Machine-learning estimates, not calculations

With ML-estimated r2SCAN+rVV10, we obtain for ScPt$_{3}$(110) on top of YMg(100) a work of separation of 4.97 J/m².
Calculations on V$_{6}$C$_{5}$(0001) on top of PdCoO$_{2}$(0001) with ML-estimated r2SCAN+rVV10 yield a work of separation of 5.88 J/m².
Calculations on Pm-3m TiIr3(110) on Immm Ti3B4(001) with ML-estimated r2SCAN+rVV10 yield a work of separation of 4.87 J/m².
Calculations on Fe(110) on top of Ba$_{3}$SiO$_{5}$(001) with ML-estimated r2SCAN+rVV10 (remark: this method failed a lab check: work of separation) yield a work of separation of 1.27 J/m².